Machine-learning estimates for possibly hypothetical materials

crystal  space group  functional  estimated band gap [eV]
AsMg  P-6m2, hexagonal  ML-PBEsol  0.00
La6Au5In  Immm  ML-r²SCAN  0.00
Al2SnZn2  Cm, monoclinic  ML-r²SCAN  0.00
B14Ba9Ga9Ni7Rh  Pm, monoclinic  ML-r²SCAN  0.00
MoMn2C  C2/c  ML-r²SCAN  0.00
Ti4Pd4Zn  I4/mmm  ML-r²SCAN  0.00
Ru2SiTi  P4/mmm, tetragonal  ML-r²SCAN  0.00
PdYZr  Amm2, orthorhombic  ML-r²SCAN  0.00
PaCrSe3  Immm  ML-r²SCAN+rVV10  0.00
Ag7F18K3Re  P-1, triclinic  ML-r²SCAN  0.00
BaLa2O6Pd  R-3, rhombohedral  ML-r²SCAN  2.01
AgLaZn11  Pm-3, cubic  ML-r²SCAN  0.00
B2FeZr6  P-62m, hexagonal  ML-r²SCAN  0.00
AgCo2F8Ga  C2/m, monoclinic  ML-r²SCAN+U  2.26
Au9Ge9La6Pt7Zn4  P-62m, hexagonal  ML-r²SCAN  0.00
Ga3Zr4P8  C222  ML-r²SCAN  0.00
Ge15HfSi8  P-42m, tetragonal  ML-r²SCAN  0.47
BiS4Ta2  C2/m, monoclinic  ML-r²SCAN+rVV10  0.00
MgKVBr6  C2  ML-r²SCAN+U+rVV10  1.39
HfLa2Li2S5  C2/m, monoclinic  ML-r²SCAN  0.00
Ca8MgMn6O20  P1, triclinic  ML-r²SCAN+U  0.52
BClGeN2  Pca21, orthorhombic  ML-r²SCAN+rVV10  4.18
V4Y5Zr  P4/mmm, tetragonal  ML-r²SCAN  0.00
LaMg6Y5  Cmmm, orthorhombic  ML-r²SCAN  0.00